Estimates, from a fitted model

ML-estimated lattice part of the thermal conductivity [W/(m K)]:
Mg3EuSb3 2.2
CeK0.3424Rb1.3696Sb2 0.78
CeFe4Bi12 1.0
VFe0.275Co0.825Sb 4.3
Sr5Cu3 1.2
EuGa4Gd2 2.6
MgHf(NiO)2 8
YbNiBi 3.8
Ca5Al2P6 2.5